Predictions of a model fitted to DFT for known or invented materials:

ML-r2SCAN with HSE06's shift run on amorphous Mo78Ge22 oxide (remark: a learned potential made the glass; this method failed a lab check) finished: predicted Tauc gap = 4.01 eV
ML-r2SCAN with HSE06's shift run on a-HfAlSiON (15.8 at.% Hf, 11.3 at.% Al, 10.5 at.% Si, 48 at.% O and 14.4 at.% N) (remark: a learned potential made the glass; this method failed a lab check) finished: predicted Tauc gap = 4.42 eV
ML-r2SCAN with HSE06's shift run on a-Se-Sb-Zn-Si (17 at.% Sb, 15 at.% Zn and 10 at.% Si, balance Se) (remark: a learned potential made the glass; this method failed a lab check) finished: predicted Tauc gap = 1.71 eV
ML-r2SCAN with HSE06's shift run on amorphous La81Hf19 oxide (remark: a learned potential made the glass; this method failed a lab check) finished: predicted Tauc gap = 5.06 eV